compound	space group	theory	long-wavelength birefringence
AcIBrF	R3m	ML-r2SCAN+rVV10 shifted to the HSE06 gap	0.0257
ZnSi2(AsS4)2	C2/c	ML-r2SCAN+U shifted to the HSE06 gap	0.173
Cr3SCl7	P3m1	ML-r2SCAN+U+rVV10 shifted to the HSE06 gap	0.141
H10SeS2N10O2	P-1	ML-r2SCAN+rVV10 shifted to the HSE06 gap	0.237